Machine-learning estimates for known or invented materials (not simulated directly)

ML-HSE06 predicts that AlBO3 (Cm) has an estimated band-gap energy of 7.23 eV.

ML-HSE06 with spin–orbit coupling gives Hg0.5Zn0.5S0.3125Se0.6875/In0.5625Ga0.4375As0.875Sb0.125 on InP(001) (remark: this method failed a lab check) a valence-band offset (Hg0.5Zn0.5S0.3125Se0.6875 minus In0.5625Ga0.4375As0.875Sb0.125) of -0.72 eV.

ML-r2SCAN predicts that LiSb3O8 (C2/c) has a formation enthalpy of -1.63 eV per atom.

ML-r2SCAN+rVV10 gives Mo2N(100) [I41/amd] on AgYTe2(001) [P-421m] (remark: this method failed a lab check) a work of separation (WoS) of 1.41 J/m².

ML-HSE06 gives amorphous Se51S32Si17 (remark: a learned potential made the glass) an estimated energy gap excluding band tails of 2.75 eV.

ML-r2SCAN gives Ba5ZnAl5 (P-6m2) a modulus of elasticity in shear of 16.5 GPa.

an ML model of the study of a defect (r2SCAN, against HSE06's band edges, with one trapped carrier's self-interaction removed) gives H_i in ordered Sn0.5Ge0.5O2 (Cmmm) (remark: further charges may be stable) a defect formation energy at mid-gap under the most favorable growth conditions of -0.34 eV.

ML-r2SCAN+rVV10 predicts that amorphous Te78Sr22 (remark: a learned potential made the glass) has an elastic modulus of 23.4 GPa.

ML-r2SCAN predicts that ordered ZnIn1.5Al0.5 (P-4m2) has an unscreened plasma frequency ωp from the r²SCAN functional of 8.40 eV.

ML-r2SCAN+U+rVV10 predicts that PdOS3 (C2/c) has a hole effective mass of 1.34 m0.

ML-r2SCAN gives Gd2Ni9Te6 (R3m) an electrical resistivity at 300 K of 76 μΩ-cm.

ML-r2SCAN predicts that SiO2 with a CaMo overlayer (remark: a learned potential made the glass; this method failed a lab check) has an effective gate work function φm,eff of 3.02 eV.